Estimated by a model fitted to DFT

Q: What does ML-predicted r2SCAN+rVV10 give for an Au (110)/CoAl$_2$O$_4$ (100) stack (remark: this method failed a lab check: work of separation)?
A: The work of separation (WoS) is 1.24 J m⁻².

Task: estimate the ML-predicted r2SCAN+rVV10 result for a Cu (111)/CdTe (110) stack (remark: this method failed a lab check: work of separation).
Answer: work of separation (WoS) 1.14 J m⁻²

Q: What does ML-predicted r2SCAN+rVV10 give for a Cr (110)/RbHoSe$_2$ (10-14) stack (remark: this method failed a lab check: work of separation)?
A: The work of separation (WoS) is 1.53 J m⁻².

Q: What does ML-predicted r2SCAN+rVV10 give for a PdCoO$_2$ (01-12)/AlSb (110) stack (remark: this method failed a lab check: work of separation)?
A: The work of separation (WoS) is 1.87 J m⁻².

Task: estimate the ML-predicted r2SCAN+rVV10 result for RuAl (110) deposited on PdCoO$_2$ (01−12) (remark: this method has passed no lab check, and failed one on pairs that react).
Answer: interfacial cleavage energy 2.81 J m⁻²

Q: What does ML-predicted r2SCAN+rVV10 give for a ZrB$_{12}$ (100)/LaRh$_2$ (100) stack?
A: The work of separation (WoS) is 3.8 J m⁻².

Q: What does ML-predicted r2SCAN+rVV10 give for Ba (110) deposited on CoSi (001) (remark: this method has passed no lab check, and failed one on pairs that react)?
A: The interfacial cleavage energy is 2.18 J m⁻².

Task: estimate the ML-predicted r2SCAN+rVV10 result for a ZrIr$_3$ (111)/SrCaGe (001) stack (remark: this method failed a lab check: work of separation).
Answer: work of separation (WoS) 2.33 J m⁻²